- cubic tungsten (space group Im-3m), dilute Ti dopant: ML-DFT-r2SCAN solution energy relative to the elemental solute -0.7 eV
- a-In₀.₇₂Zn₀.₁₄La₀.₀₉Sn₀.₀₅O₁.₄₅₅: ML-r2SCAN+rVV10 (remark: a learned potential made the glass) mass density 6.7 g/cm^3
- hexagonal Mn₃Ge(0001) slab (space group P6₃/mmc): ML-DFT-r2SCAN O adsorption energy (r2SCAN) -1.4 eV
- a-As₄₆Se₁₇Si₁₂Te₂₅: ML-r2SCAN+D3 (remark: a learned potential made the glass) ΔE_form 0.0 eV atom⁻¹